largely disordered Cd$_{3}$Al deposited on a-HfO$_{2}$; ML-r2SCAN (remark: a learned potential made the glass); unrelaxed work of separation 1.30 J/m²
Lu3Ni on amorphous HfO2; ML-r2SCAN (remark: a learned potential made the glass); unrelaxed work of separation 3.96 J/m²
crystalline Ta$_{3}$Re deposited on a-HfO$_{2}$, interfacial oxygen 4.5 nm⁻²; ML-r2SCAN (remark: a learned potential made the glass); unrelaxed work of separation 3.42 J/m²
AgAu on amorphous HfSiO4; ML-r2SCAN (remark: a learned potential made the glass); unrelaxed work of separation 0.35 J/m²
Ta3Sc on amorphous HfO2 with 7 O/nm² between them; ML-r2SCAN (remark: a learned potential made the glass); unrelaxed work of separation 3.29 J/m²
Pd3Ta on amorphous HfO2; ML-r2SCAN (remark: a learned potential made the glass); unrelaxed work of separation 1.64 J/m²
W$_{3}$Lu deposited on a-SiO$_{2}$; ML-r2SCAN (remark: a learned potential made the glass); unrelaxed work of separation 2.53 J/m²
AuZr deposited on a-SiO$_{2}$; ML-r2SCAN (remark: a learned potential made the glass); unrelaxed work of separation 1.39 J/m²
CoSr deposited on a-HfO$_{2}$, interfacial oxygen 2 nm⁻²; ML-r2SCAN (remark: a learned potential made the glass); unrelaxed work of separation 2.58 J/m²
AgSr deposited on a-ZrO$_{2}$; ML-r2SCAN (remark: a learned potential made the glass); unrelaxed work of separation 2.39 J/m²
largely disordered WY deposited on a-Al$_{2}$O$_{3}$, interfacial oxygen 7 nm⁻²; ML-r2SCAN (remark: a learned potential made the glass); unrelaxed work of separation 3.02 J/m²
crystalline NbZr deposited on a-Al$_{2}$O$_{3}$; ML-r2SCAN (remark: a learned potential made the glass); unrelaxed work of separation 3.66 J/m²
Ta$_{3}$Cu deposited on a-ZrO$_{2}$; ML-r2SCAN (remark: a learned potential made the glass); unrelaxed work of separation 3.17 J/m²
Au$_{3}$Re deposited on a-Al$_{2}$O$_{3}$; ML-r2SCAN (remark: a learned potential made the glass); unrelaxed work of separation 0.59 J/m²
crystalline TiHfN2 on amorphous Al2O3 with 2 O/nm² between them; ML-r2SCAN (remark: a learned potential made the glass); unrelaxed work of separation 3.38 J/m²
La$_{3}$Mg deposited on a-SiO$_{2}$; ML-r2SCAN (remark: a learned potential made the glass); unrelaxed work of separation 2.69 J/m²
Lu$_{3}$Cr deposited on a-Al$_{2}$O$_{3}$; ML-r2SCAN (remark: a learned potential made the glass); unrelaxed work of separation 3.99 J/m²
Mo$_{3}$Pt deposited on a-SiO$_{2}$; ML-r2SCAN (remark: a learned potential made the glass); unrelaxed work of separation 1.34 J/m²
Nb$_{3}$Pb deposited on a-HfO$_{2}$; ML-r2SCAN (remark: a learned potential made the glass); unrelaxed work of separation 1.03 J/m²
Ni3Pd on amorphous Al2O3; ML-r2SCAN (remark: a learned potential made the glass); unrelaxed work of separation 1.36 J/m²
Os on amorphous SiO2; ML-r2SCAN (remark: a learned potential made the glass); unrelaxed work of separation 0.82 J/m²
CaMn deposited on a-ZrO$_{2}$, interfacial oxygen 4.5 nm⁻²; ML-r2SCAN (remark: a learned potential made the glass); unrelaxed work of separation 3.35 J/m²
crystalline Hf$_{3}$Os deposited on a-ZrO$_{2}$; ML-r2SCAN (remark: a learned potential made the glass); unrelaxed work of separation 4.58 J/m²
Hf$_{3}$Sn deposited on a-HfSiO$_{4}$, interfacial oxygen 4.5 nm⁻²; ML-r2SCAN (remark: a learned potential made the glass); unrelaxed work of separation 2.15 J/m²